Estimated by a model fitted to DFT

Crystal & Symmetry & System & Functional & Result \\
\hline
HfSiO4 & I41/amd & interstitial Be next to interstitial F & estimated HSE06 & binding energy (positive if they attract) (Be_i(+2) + F_i(-1) → Be_i–F_i(+1)) 1.41 eV \\
α-quartz SiO$_2$ & - & iron interstitial next to an iron atom occupying a silicon lattice site & estimated HSE06 & binding energy (positive if they attract) (Fe_Si(0) + Fe_i(+2) → Fe_Si–Fe_i(+2)) 0.96 eV \\
m-HfO$_2$ & - & missing oxygen atom next to a silicon atom occupying an oxygen lattice site & ML-HSE06 & binding energy (positive if they attract) (Si_O(+2) + v_O(+2) → Si_O–v_O(+4)) 0.66 eV \\
bixbyite In2O3 & Ia-3 & Mo on In's site next to S on O's site & ML-estimated HSE06 & binding energy (positive if they attract) (Mo_In(+2) + S_O(0) → Mo_In–S_O(+2)) 0.07 eV \\
monoclinic Ga$_2$O$_3$ & - & nitrogen interstitial next to a selenium atom occupying an oxygen lattice site & ML-predicted HSE06 & binding energy (positive if they attract) (Fermi level at the host's own trapped hole's level) -1.66 eV \\
2H-MoS$_2$ & P6$_3$/mmc & hydrogen interstitial next to a beryllium interstitial & ML-predicted HSE06 & binding energy (positive if they attract) (Be_i(0) + H_i(0) → Be_i–H_i(0)) 1.54 eV \\
zinc-blende GaAs & - & copper interstitial next to a silver atom occupying a gallium lattice site & surrogate HSE06 & binding energy (positive if they attract) (between neutral defects) 1.75 eV \\
CuAu-type In$_{0.5}$Ga$_{0.5}$As & - & zinc atom occupying a gallium lattice site next to a calcium atom occupying a gallium lattice site, alloy with ordered site occupancy & ML-estimated HSE06 & binding energy (positive if they attract) (Ca_Ga(-1) + Zn_Ga(-1) + 2 h⁺ → Ca_Ga–Zn_Ga(0)) -0.01 eV \\
w-AlN & - & lithium interstitial next to an yttrium atom occupying an aluminum lattice site & ML-HSE06 & binding energy (positive if they attract) (Y_Al(0) + Li_i(+1) → Y_Al–Li_i(+1)) 0.22 eV \\
C & Fd-3m & S on C's site next to interstitial Li & ML-HSE06 & binding energy (positive if they attract) (S_C(+2) + Li_i(+1) → S_C–Li_i(+3)) -2.17 eV \\
hexagonal La$_2$O$_3$ & P$\bar{3}$m1 & zinc atom occupying a lanthanum lattice site next to a carbon atom occupying a lanthanum lattice site & surrogate HSE06 & binding energy (positive if they attract) (C_La(-5) + Zn_La(-1) → C_La–Zn_La(-6)) 0.04 eV \\
zinc-blende BN & - & zirconium atom occupying a boron lattice site next to a silver atom occupying a boron lattice site & surrogate HSE06 & binding energy (positive if they attract) (Ag_B(-2) + Zr_B(0) → Ag_B–Zr_B(-2)) 0.77 eV \\
alpha-Al$_2$O$_3$ & R$\bar{3}$c & potassium atom occupying an aluminum lattice site next to a carbon atom occupying an oxygen lattice site & ML-HSE06 & binding energy (positive if they attract) (C_O(-2) + K_Al(-2) → C_O–K_Al(-4)) -1.23 eV \\
diamond-cubic Ge & - & substitutional lithium atom next to a substitutional chlorine atom & ML-HSE06 & binding energy (positive if they attract) (Cl_Ge(+1) + Li_Ge(-1) → Cl_Ge–Li_Ge(0)) 3.07 eV \\
beta-Si$_3$N$_4$ & - & phosphorus atom occupying a silicon lattice site next to a silver atom occupying a silicon lattice site & surrogate HSE06 & binding energy (positive if they attract) (Ag_Si(-3) + P_Si(+1) → Ag_Si–P_Si(-2)) 2.1 eV \\
diamond cubic Si & Fd$\bar{3}$m & sodium interstitial next to a hydrogen interstitial & ML-predicted HSE06 & binding energy (positive if they attract) (Fermi level at the valence band's top) -0.32 eV \\
zinc-blende Si$_{0.5}$Ge$_{0.5}$ & - & indium atom occupying a germanium lattice site next to a boron atom occupying a silicon lattice site, alloy with ordered site occupancy & ML-predicted HSE06 & binding energy (positive if they attract) (B_Si(-1) + In_Ge(-1) → B_Si–In_Ge(-2)) -0.28 eV \\
ceria (CeO$_2$) & Fm$\bar{3}$m & silicon atom occupying a cerium lattice site next to a lithium atom occupying a cerium lattice site & ML-estimated HSE06 & binding energy (positive if they attract) (Li_Ce(0) + Si_Ce(0) → Li_Ce–Si_Ce(0)) 0.87 eV \\
wurtzite GaN & P63mc & Fe on Ga's site next to interstitial Cu & ML-predicted HSE06 & binding energy (positive if they attract) (Fe_Ga(0) + Cu_i(+2) → Fe_Ga–Cu_i(+2)) 0.41 eV \\
tungstenite (WS$_2$) & P6$_3$/mmc & zirconium atom occupying a tungsten lattice site next to a tantalum atom occupying a tungsten lattice site & surrogate HSE06 & binding energy (positive if they attract) (between neutral defects) -0.05 eV \\
4H-SiC & P63mc & Li on C's site next to N on C's site & ML-estimated HSE06 & binding energy (positive if they attract) (Li_C(-3) + N_C(+1) → Li_C–N_C(-2)) 1.68 eV \\
GaSb-I & - & selenium atom occupying an antimony lattice site next to a germanium atom occupying a gallium lattice site & ML-HSE06 & binding energy (positive if they attract) (Ge_Ga(+1) + Se_Sb(+1) + 2 e⁻ → Ge_Ga–Se_Sb(0)) 0.22 eV \\
fluorite CaF$_2$ & - & nickel interstitial next to a chromium interstitial & ML-predicted HSE06 & binding energy (positive if they attract) (Cr_i(+1) + Ni_i(+1) → Cr_i–Ni_i(+2)) -0.09 eV \\
InGaZnO$_4$ & P2/m & missing gallium atom next to an arsenic atom occupying a zinc lattice site, alloy with ordered site occupancy & ML-HSE06 & binding energy (positive if they attract) (As_Zn(+3) + v_Ga(-2) → As_Zn–v_Ga(+1)) 2.73 eV \\